Estimated by a model fitted to DFT

Compound; Method; Remark; Work of separation [J/m²]
WC(10-10)/Ti2O(01-11) junction; ML-estimated r2SCAN+rVV10; -; 5.17
Ag(111)/δ-NbN(100) junction; ML-estimated r2SCAN+rVV10; -; 1.48
Pt3Sn(111)/WSi-terminated W5Si3(110) interface; ML-estimated r2SCAN+rVV10; this method has passed no lab check, and failed one on pairs that react; 3.97
Si(100)/MgGeAs2(001) junction; ML-estimated r2SCAN+rVV10; -; 1.64
VB2(10-11)/LaCu2(0001) junction; ML-estimated r2SCAN+rVV10; -; 2.75
Cd(0001)/BaTiF6(11-20) junction; ML-estimated r2SCAN+rVV10; this method failed a lab check: work of separation; 0.3
I-4 Ni3P(101) on Fddd TiGe2(001); ML-estimated r2SCAN+rVV10; -; 3.16
ZnO(10-10)/tetragonal BaTiO3(100) junction; ML-estimated r2SCAN+rVV10; -; 1.53